At the ML-r2SCAN+rVV10 level, copper zinc silicon sulfide (Cu2ZnSiS4) (space group #15) shows an isotopically pure average lattice thermal conductivity at room temperature (r2SCAN, BTE) of 5 W/(m·K).

At the ML-r2SCAN+U level, Cu2Ti2GeO8 (space group C2/m) shows a modulus of rigidity (G) of 63 GPa.

At the ML-r2SCAN with HSE06 band edges level, Cr at the Al position in aluminium oxide (Al2O3) (space group #167) (in the growth limit that most favours this defect) (remark: further charges may be stable) shows a formation energy with the Fermi level at midgap of 0.3 eV.

According to ML-r2SCAN, In3 Ni1 Os1 Rh1 Sc10 (space group #35) has a ρ(300 K) of 131 μΩ cm.

According to ML-r2SCAN, C2 In1 Nb4 Se1 (space group #187) has a ρ(300 K) of 27 μΩ cm.

According to ML-r2SCAN, the (102) face of C10H17NO3 (space group #4) has an ionization potential of 5.5 eV.

According to ML-r2SCAN+rVV10 with HSE06 band edges, a ScAl3(111) contact to hexagonal MoS2(0001) (remark: this method failed a lab check) has a barrier height Φ_Bn of 0.5 eV.

At the ML model of a dielectric-dependent hybrid with spin–orbit coupling level, Sr0.5Ca0.5SnO3/BaSnO3 on CaZr0.25Hf0.75O3(001) (remark: this method failed a lab check) shows an E_c(BaSnO3) - E_c(Sr0.5Ca0.5SnO3) of -1.0 eV.

According to ML-r2SCAN, the Ba3Co–a-SiO2 interface (remark: a learned potential made the glass; this method failed a lab check) has a metal gate effective work function of 2.8 eV.

At the ML-r2SCAN level, B15 Ga1 Se16 (space group #8) (for T = 300 K) shows a phonon thermal conductivity of the isotopically pure crystal of 23 W/(m·K).

At the ML model of a dielectric-dependent hybrid with spin–orbit coupling level, a β-AlGaO3/β-Al0.5In0.5GaO3 heterostructure on a (−201) β-Ga2O3 substrate (remark: this method failed a lab check) shows an E_v(β-AlGaO3) - E_v(β-Al0.5In0.5GaO3) of -0.6 eV.

According to ML-r2SCAN, Hf1 O6 Pa1 Sc1 (space group #163) has an effective hole mass of 1.8 m0.